1. Au8RuV7O32 (Cmm2), (201) surface, from the bulk band edges: ML-r2SCAN valence band maximum below the vacuum level 7.20 eV
2. Hg5Po2Te2N2 (#122), (103) slab: ML-r2SCAN+rVV10 γ_surf 0.33 J m⁻²
3. Cu2SnS2 (#141), (001) slab, from the bulk band edges: ML-r2SCAN+rVV10 valence band maximum below the vacuum level 4.72 eV
4. Ti4ZrPb5O15 (#35): ML-r2SCAN+U (remark: without LO-TO splitting) top zone-centre optical mode 791 cm^-1
5. Rh15FeO24 (#1): an ML model of an optimally tuned hybrid with spin-orbit coupling predicted band gap E_g 1.92 eV
6. amorphous Ga7As6Te87: ML-HSE06 (remark: a learned potential made the glass) predicted band gap E_g excluding band-tail states 1.15 eV
7. BiSrO2Br (#63), at 300 K: ML-r2SCAN phonon thermal conductivity of the isotopically pure crystal 3.3 W/m·K
8. 1L-GeS in contact with nickel monoaluminide (110): ML-r2SCAN+rVV10 work per unit area to rigidly separate the interface 1.31 J m⁻²
9. interface of Ga0.625In0.375As with Sn0.125Ge0.875 on In0.1875Al0.8125As(110): ML-HSE06+SOC (remark: this method failed a lab check) valence band discontinuity ΔE_v (positive if higher in In0.375Ga0.625As) -0.63 eV
10. crystalline Tc3ReN4 on amorphous ZrO2 with 2 O/nm² between them: ML-r2SCAN (remark: a learned potential made the glass; this method failed a lab check) EWF 4.46 eV
11. Ca6Fe2As2PtSe12 (#14): ML-r2SCAN isotopically pure average lattice thermal conductivity at 300 K (r2SCAN, BTE) 0.81 W/m·K
12. Co2NiS4 (#62): ML-HSE06 ε_∞ 14.6
13. Zr (Im-3m), dilute Ge solute: ML-r2SCAN dissolution energy from the elemental solute -1.13 eV
14. ScAs (Fm-3), (321) surface: ML-RPBE DFT-RPBE adsorption energy E_ads of H 0.61 eV
15. PtAg3SbTe4 (#29), (010) slab: ML-r2SCAN OOH adsorption energy (r2SCAN) 4.30 eV
16. PtRa (#194): ML-r2SCAN direction-averaged coefficient of linear thermal expansion (CLTE) at 300 K 13.9 10⁻⁶/K
17. Ni2FeYPO7 (#63): ML-r2SCAN static k value 12.8
18. 1L-PdS2 in contact with tin(101): ML-r2SCAN+rVV10 with HSE06 band edges (remark: this method failed a lab check) barrier height Φ_Bn 0.49 eV
19. Fe6W2C (#65), (010) slab: ML-PBEsol E_vac − E_F 4.74 eV
20. 1L-Bi2Te3 in contact with zirconium silicon sulfide: ML-r2SCAN+rVV10 work per unit area to rigidly separate the interface 0.31 J m⁻²
21. alumina covered by Ag3Al: ML-r2SCAN (remark: a learned potential made the glass) unrelaxed W_ad 0.89 J m⁻²
22. V3SiO (#63): ML-PBEsol bulk resistivity at room temperature 55 μΩ-cm
23. Tm4O7BCl (#121), interstitial B (B_i): ML-HSE06 (remark: further charges may be stable; 4f levels left out) (+/0) donor level above the valence band 4.86 eV
24. 1L-WSSe (Se side down) in contact with graphite: ML-r2SCAN+rVV10 work per unit area to rigidly separate the interface 0.33 J m⁻²
25. C2H4CuN8Bi2 (#2), (100) slab, from the bulk band edges: ML-r2SCAN+rVV10 valence band maximum below the vacuum level 5.23 eV
26. CaInAsO (R3m), V on In's site: ML-r2SCAN+rVV10 with HSE06 band edges (remark: further charges may be stable) (0/−) acceptor level above the valence band 1.02 eV
27. Nb2TaNaSe5F6 (#15), (001) slab: ML-r2SCAN valence band maximum below the vacuum level 5.73 eV
28. Mn2CuPS4 (Pnnm): ML-r2SCAN (remark: without LO-TO splitting) top zone-centre optical mode 470 cm^-1
29. Y6Ge3OS2 (#12): ML-r2SCAN compression modulus 79 GPa
30. C14H14O2Se (#2): ML-r2SCAN+rVV10 shear modulus μ 5.2 GPa
31. amorphous Nb10.1Ge7.3Ta6.4Zr6.7O69.4: ML-r2SCAN+rVV10 (remark: a learned potential made the glass) formation energy E_f -2.80 eV atom⁻¹
32. sodium(110) bonded to matlockite-structured lanthanum oxychloride (001): ML-r2SCAN+rVV10 (remark: this method failed a lab check) separation work 0.24 J m⁻²